Estimates for ideal, clean interfaces

## RhTe(101̄0)/NbTe₄(100) junction
ML-estimated r2SCAN+rVV10 results
work of separation: 0.37 J/m²

## Pm-3m Ti3AlC(100) on R32 Ni3Se2(10-11)
ML-estimated r2SCAN+rVV10 results
work of separation: 3.15 J/m²